Crystal, Space group, System, Functional, Remark, Result
zinc (0001)/beryllium oxide (101̄0) stack, -, -, ML-r2SCAN+rVV10, this method failed a lab check, work of separation 0.4 J m-2
Cu₂CdIn₂S₅, Cm, -, ML-r2SCAN, -, mean κ_lat at room temperature with no phonon–isotope scattering (r2SCAN phonon BTE) 6 W m-1 K-1
Cd₃La on a zirconia substrate, -, -, ML-r2SCAN, a learned potential made the glass; this method failed a lab check, "Φm,eff 3.6 eV"
amorphous As35Sb11Ge45Si9, -, -, an ML model of a learned potential, -, density 4.9 g/cm^3
largely disordered SnSr on amorphous Al2O3 with 2 O/nm² between them, -, -, ML-r2SCAN, a learned potential made the glass, unrelaxed W_sep 2.3 J m-2
niobium digermanide (101̄0) [P6₂22] contact on neodymium diselenide (100) [P2₁/c], -, -, ML-r2SCAN+rVV10 with HSE06 band edges, this method failed a lab check; 4f levels left out, φBn -0.2 eV
BaCa2F8, C2/m, -, ML-r2SCAN0, -, formation energy from the elements -3.5 eV atom⁻¹
crystalline ReC on amorphous Al2O3, -, -, ML-r2SCAN, a learned potential made the glass; this method failed a lab check, "Φm,eff 4.4 eV"
Si₃₄H₃₀N₄Se₂, P1̄, -, ML-r2SCAN+rVV10, -, me* 1.3 mₑ
monolayer ZrNCl on In(101), -, -, ML-r2SCAN+rVV10 with HSE06 band edges, this method failed a lab check, φBn 0.2 eV
AlIn₇Fe₁₆Rh₈, Pbcn, (121) slab, ML-r2SCAN, -, workfunction 4.5 eV
Mg₃Mo on a zirconia substrate, -, -, ML-r2SCAN, a learned potential made the glass, unrelaxed W_sep 2.0 J m-2
"Al₀.₃₇₅In₀.₆₂₅P–In₀.₂₅Al₀.₆₈₇₅Ga₀.₀₆₂₅As₀.₃₇₅P₀.₆₂₅ heterointerface, coherently strained to (110)-oriented In₀.₂₅Ga₀.₇₅As", -, -, ML-HSE06 + SOC, this method failed a lab check, band offset VBM(In₀.₆₂₅Al₀.₃₇₅P) − VBM(In₀.₂₅Al₀.₆₈₇₅Ga₀.₀₆₂₅As₀.₃₇₅P₀.₆₂₅) -0.1 eV
Sr₂CrN₃, P1̄, N-site Si (Si(N)), ML-r2SCAN with HSE06 band edges, further charges may be stable, transition level ε(+1/0) measured from the VBM 0.5 eV
Cu₃Si₂Pt₂, P6₃/mmc, -, ML-PBEsol, -, compression modulus 188 GPa
Sr21Si3Mo2W2N26, P-1, "(001) surface, from the bulk band edges", ML-r2SCAN, -, VBM depth below vacuum 2.5 eV
Mo₄N₃, I4/mmm, -, ML-r2SCAN, -, predicted electronic band gap 0.0 eV
amorphous Al72Si28 oxynitride with 47% N, -, -, ML-r2SCAN+rVV10, a learned potential made the glass, ΔEf -2.2 eV atom⁻¹
"amorphous SiBLaZrON (20.7 at.% Si, 7.8 at.% B, 7.8 at.% La, 2.7 at.% Zr, 42 at.% O and 18.9 at.% N)", -, -, ML-r2SCAN+rVV10, a learned potential made the glass, ΔEf -2.5 eV atom⁻¹
Mg₃IrPd₂, Cmmm, -, ML-r2SCAN, -, formation energy from the elements -0.6 eV atom⁻¹
"(Nd,Ti)Ox-inserted amorphous SiO₂/HfO₂ (inserted cations: 75% Nd, 25% Ti)", -, -, ML-r2SCAN, a learned potential made the glass; this method failed a lab check; the HfO2 is largely crystalline, ΔVT -0.43 V
Cd3Pt on amorphous ZrO2, -, -, ML-r2SCAN, a learned potential made the glass, unrelaxed W_sep 0.7 J m-2
Ni₃Sc₂O₆, C2/m, -, ML-r2SCAN+U, -, effective mass of a hole (m*h) 2.7 mₑ
amorphous Ge33N39H18C10 at 2.658 g/cm³, -, -, ML-r2SCAN+rVV10, a learned potential made the glass, modulus of elasticity 184 GPa
amorphous W84As16 oxide, -, -, ML-r2SCAN, a learned potential made the glass, εs 12
thallium (101̄0) contact to bismuth oxyiodide monolayer, -, -, ML-r2SCAN+rVV10, -, unrelaxed work of adhesion 0.3 J m-2
CdPdCuY, F-43m, -, ML-r2SCAN, -, unscreened plasma frequency 6.3 eV
monolayer ZrNCl on W(100), -, -, ML-r2SCAN+rVV10 with HSE06 band edges, this method failed a lab check, φBn -0.2 eV
LiH₂PO₄, Pc, -, ML-HSE06, -, predicted electronic band gap 7.9 eV
TePd6Cu6, Immm, (001) surface, ML-r2SCAN, -, surface energy σ 1.1 J m-2
Mo2WSeS5, R3m, -, ML-r2SCAN+rVV10, -, formation energy from the elements -0.9 eV atom⁻¹
AgPdCrO4, P-1, -, ML-r2SCAN+U, -, effective mass of a hole (m*h) 3 mₑ